Rough figures, taken from calculations and perturbed at random

{"compound": "monoclinic HfO2", "space_group": "P21/c", "system": "complex of Sn substituting for Hf and a vacant O site at nearest-neighbour separation", "method": "approximate HSE06", "transition level below conduction band (-1/-2) [eV]": 0.69}